{"formula": "Fm-3m CdF2(111) on P21/c LaTaO4(001), fit 2", "xc": "ML-r2SCAN+rVV10 with HSE06 band edges", "ΔEv (CdF₂ relative to LaTaO₄) [eV]": -2.1}
{"formula": "Pnma YAlO3(001) on P21/c TaON(11-1)", "xc": "ML-r2SCAN+rVV10 with HSE06 band edges", "ΔEv (YAlO₃ relative to TaON) [eV]": -1.6}
{"formula": "P63/mmc AgCoO2(0001) on P42/nmc HfO2(101)", "xc": "ML-r2SCAN+rVV10 with HSE06 band edges", "ΔEv (AgCoO₂ relative to HfO₂) [eV]": 3.6}
{"formula": "RbCl(110) grown on Zn₂SnO₄(100) [spinel (110)]", "xc": "ML-r2SCAN+rVV10 with HSE06 band edges", "ΔEv (RbCl relative to Zn₂SnO₄) [eV]": -1.1}
{"formula": "KNO₃(112̄0) grown on Ga₄GeO₈(001)", "xc": "ML-r2SCAN+rVV10 with HSE06 band edges", "ΔEv (KNO₃ relative to Ga₄GeO₈) [eV]": -0.2}
{"formula": "monoclinic Al₂O₃(100) grown on K₂O(110)", "xc": "ML-r2SCAN+rVV10 with HSE06 band edges", "ΔEv (Al₂O₃ relative to K₂O) [eV]": -1.5}
{"formula": "Fd-3m ZnGa2O4(111) on Im-3 CoSb3(110)", "xc": "ML-r2SCAN+rVV10 with HSE06 band edges", "ΔEv (ZnGa₂O₄ relative to CoSb₃) [eV]": -3.0}
{"formula": "rhombohedral InSe(0001) grown on BaZnOS(110), fit 2", "xc": "ML-r2SCAN+rVV10 with HSE06 band edges", "ΔEv (InSe relative to BaZnOS) [eV]": -0.6}
{"formula": "KMgF₃(100) grown on ZrSe₂(0001)", "xc": "ML-r2SCAN+rVV10 with HSE06 band edges", "ΔEv (KMgF₃ relative to ZrSe₂) [eV]": -3.0}
{"formula": "CaMg₂N₂(0001) grown on SnO₂(100), fit 3", "xc": "ML-r2SCAN+rVV10 with HSE06 band edges", "ΔEv (CaMg₂N₂ relative to SnO₂) [eV]": 3.0}
{"formula": "polar orthorhombic ZrO₂(210) grown on monoclinic HfZrO₄(102̄) [ferroelectric hafnia (210)]", "xc": "ML-r2SCAN+rVV10 with HSE06 band edges", "ΔEv (ZrO₂ relative to HfZrO₄) [eV]": -0.1}
{"formula": "PbTe(111) grown on CaSO₄(100)", "xc": "ML-r2SCAN+rVV10 with HSE06 band edges", "ΔEv (PbTe relative to CaSO₄) [eV]": 4.6}